- Zn$_3$CrO$_3$F$_{14}$ (P$\bar{4}$b2, No. 117): ML-HSE predicted band gap 1.93 eV
- BaRaMn$_4$O$_{16}$ (Fddd, No. 70): ML-G0W0 from HSE06 with spin-orbit coupling predicted band gap 3.38 eV
- strontium metaphosphate (SrP$_2$O$_6$) (C2/c, No. 15): ML-evGW0 predicted band gap 9.78 eV
- TiPdSb (F$\bar{4}$3m, No. 216): ML-DD-RSH-CAM with spin-orbit coupling predicted band gap 0.60 eV
- ZrWO4 (Pnna): ML-G0W0 with spin-orbit coupling predicted band gap 1.17 eV
- Cr$_2$V$_2$O$_2$(BO$_4$)(PO$_4$) (C2, No. 5): ML-HSE predicted band gap 2.97 eV
- FrAsAl4S8 (F-43m): ML-HSE predicted band gap 2.81 eV
- Mn10ZnFeRu3N5 (C2/m): ML-HSE predicted band gap 0.00 eV